Rough figures, taken from calculations and perturbed at random

When a vacant magnesium site complexed with fluorine substituting for oxygen (Va(Mg)–F(O)) in magnesium oxide (MgO) is calculated with approximate HSE06 hybrid DFT, the binding energy (positive if they attract) (F_O(+1) + v_Mg(0) → F_O–v_Mg(+1)) is 0.88 eV.
When H migration by the interstitial mechanism in HfSiO4 in I41/amd (zircon-type, charge +1) is calculated with approximate r2SCAN meta-GGA, the migration barrier (along [0 0 1]) is 0.19 eV.
When Niᵢ migration in cubic calcium fluoride (CaF₂) in #225 (fluorite-type, charge state 0) is calculated with approximate r2SCAN meta-GGA, the migration barrier (in all three dimensions) is 0.7 eV.
When Va(C)-mediated B(C) diffusion in hexagonal silicon carbide (SiC) in #186 (4H, charge state -1) is calculated with approximate r2SCAN meta-GGA, the migration barrier (within the (0 0 1) plane) is 4.3 eV.
When a vacant oxygen site complexed with fluorine substituting for oxygen (Va(O)–F(O)) in corundum (alumina) is calculated with approximate HSE06 hybrid DFT, the binding energy (positive if they attract) (between neutral defects) is 1.77 eV.
We ran approximate HSE06 hybrid DFT on magnesium substituting for hafnium complexed with lanthanum substituting for hafnium (Mg(Hf)–La(Hf)) in monoclinic hafnium oxide (remark: the host may rearrange around La_Hf–Mg_Hf(+2); the host may rearrange around La_Hf–Mg_Hf(0)) and found that its transition level above valence band (+2/0) is 0.41 eV.
When nitrogen substituting for oxygen complexed with nitrogen substituting for oxygen (N(O)–N(O)) in rutile germanium dioxide in #136 is calculated with approximate HSE06 hybrid DFT, the transition level above valence band (+2/0) is 1.44 eV.
When a zinc-on-gallium antisite complexed with a zinc-on-gallium antisite (Zn(Ga)–Zn(Ga)) in monoclinic IGZO (InGaZnO₄) in #10 (alloy in an ordered configuration) is calculated with approximate HSE06 hybrid DFT, the transition level above valence band (-1/-2) is 0.87 eV.
When Ga on Ge's site next to interstitial O in diamond-cubic Ge in Fd-3m is calculated with approximate HSE06 hybrid DFT (remark: at or just beyond a band edge in HSE06), the transition level above valence band (+1/-1) is -0.26 eV.
We ran approximate HSE06 hybrid DFT on a sodium interstitial defect complexed with magnesium substituting for silicon (Naᵢ–Mg(Si)) in α-quartz silica (remark: the host may rearrange around Mg_Si–Na_i(+1); the host may rearrange around Mg_Si(0)) and found that its binding energy (positive if they attract) (Mg_Si(0) + Na_i(+1) → Mg_Si–Na_i(+1)) is 1.27 eV.
When the tellurium–vacancy pair (Va(Si)–Te(Si)) in silicon (Si) is calculated with approximate HSE06 hybrid DFT (remark: at or just beyond a band edge in HSE06), the transition level above valence band (+2/+1) is 0.31 eV.
We ran approximate HSE06 hybrid DFT on a hydrogen interstitial defect complexed with a vacant boron site (Hᵢ–Va(B)) in h-boron nitride in #194 (remark: v_B can rearrange into a lower defect) and found that its binding energy (positive if they attract) (between neutral defects) is 5.9 eV.
We ran approximate HSE06 hybrid DFT on Ga on Sn's site next to a vacancy of O in α-SnO in P4/nmm and found that its binding energy (positive if they attract) (between neutral defects) is 0.37 eV.
We ran approximate HSE06 hybrid DFT on germanium substituting for gallium complexed with cadmium substituting for gallium (Ge(Ga)–Cd(Ga)) in gallium nitride (GaN) and found that its binding energy (positive if they attract) (Cd_Ga(-1) + Ge_Ga(+1) → Cd_Ga–Ge_Ga(0)) is 1.04 eV.
When scandium substituting for hafnium complexed with scandium substituting for hafnium (Sc(Hf)–Sc(Hf)) in monoclinic HZO (HfZrO₄) in #7 (alloy in an ordered configuration) is calculated with approximate HSE06 hybrid DFT, the binding energy (positive if they attract) (Sc_Hf(-1) + Sc_Hf(-1) → Sc_Hf–Sc_Hf(-2)) is -0.49 eV.
When a vacant silicon site complexed with hafnium substituting for silicon (Va(Si)–Hf(Si)) in β-silicon nitride in #176 is calculated with approximate HSE06 hybrid DFT (remark: Hf_Si–v_Si(-4) may not be converged; Hf_Si–v_Si can rearrange into a lower defect; some electrons of Hf_Si(-2) may be the host's own; v_Si(-4) may not be converged; v_Si can rearrange into a lower defect), the binding energy (positive if they attract) (Fermi level at the conduction band's bottom) is 0.77 eV.